Estimates, from a fitted model

Columns: ML-estimated energy gap [eV]; ML-estimated tensile modulus [GPa]
InSbO4 (I41/amd): 3.47 205
BaIn2SnSe6: 1.80 41.4
Ge0.0744Zr1.7856CuS4: 1.20 79
B2W(SrO2)6: 3.91 95
Sn0.99In0.004Bi0.016Ga0.02Te: 0.24 56
Li7SeClO10: 5.69 65
SrFeSeF: 1.71 82
Ce2Sm2CdB2S10: 2.00 79